These calculated values have been blurred a little, so none is exact.

For a system consisting of crystalline Hf₃NbC₄/Al₂O₃, with 2 interfacial O atoms per nm² (remark: a learned potential made the glass), the approximate r²SCAN unrelaxed work of separation is 3.2 J m⁻².
What does approximate r²SCAN give for the unrelaxed work of separation of crystalline Zr₃Pb/ZrO₂ (remark: a learned potential made the glass)? 4.36 J m⁻².
For the unrelaxed work of separation for largely disordered AuLu/Al₂O₃, with 2 interfacial O atoms per nm² (remark: a learned potential made the glass), the approximate r²SCAN value is about 3.33 J m⁻².
The value we adopt for the approximate r²SCAN unrelaxed work of separation of Cd₃V/SiO₂ (remark: a learned potential made the glass) is about 0.16 J m⁻².
In the approximate r²SCAN+rVV10 description of the Ni (100)–1L PtSe₂ interface, the unrelaxed work of separation W_sep is about 1.75 J m⁻².
The unrelaxed work of separation obtained with approximate r²SCAN for crystalline Nb₃Al/HfO₂, with 2 interfacial O atoms per nm² (remark: a learned potential made the glass) is 2.3 J m⁻².
Approximate r²SCAN+rVV10 | the PdBi₂–1L ZrSe₂ interface | unrelaxed work of separation W_sep | about 0.84 J m⁻²
For crystalline NbAlN₂/ZrO₂, with 2 interfacial O atoms per nm² (remark: a learned potential made the glass), the approximate r²SCAN unrelaxed work of separation is 3.70 J m⁻².
Modelling crystalline Hf3TaC4 on amorphous Al2O3 with 7 O/nm² between them (remark: a learned potential made the glass) with approximate r²SCAN, one finds that the unrelaxed work of separation is 2.0 J m⁻².
The entry for crystalline CuRu/Al₂O₃, with 2 interfacial O atoms per nm² (remark: a learned potential made the glass) records the approximate r²SCAN unrelaxed work of separation as about 1.1 J m⁻².
The approximate r²SCAN functional places the unrelaxed work of separation for Ba₃Ti/Al₂O₃ (remark: a learned potential made the glass) at 2.13 J m⁻².
The approximate r²SCAN+rVV10 result for the unrelaxed work of separation W_sep of the As (011̄2)–1L Sb₂Te₃ interface is 0.27 J m⁻².
The entry for crystalline MoZrC₂/ZrO₂, with 4.5 interfacial O atoms per nm² (remark: a learned potential made the glass) records the approximate r²SCAN unrelaxed work of separation as about 3.69 J m⁻².
With exchange and correlation described by approximate r²SCAN+rVV10, the unrelaxed work of separation W_sep for the Ag (111)–1L phosphorene interface is 1.1 J m⁻².
Next is AlCa/HfO₂ (remark: a learned potential made the glass), where approximate r²SCAN puts the unrelaxed work of separation at about 1.97 J m⁻².
The approximate r²SCAN prediction for the unrelaxed work of separation of crystalline TaTi/HfO₂ (remark: a learned potential made the glass) is 3.96 J m⁻².
For largely disordered AlHf/Al₂O₃, with 4.5 interfacial O atoms per nm² (remark: a learned potential made the glass), the approximate r²SCAN unrelaxed work of separation is 2.53 J m⁻².
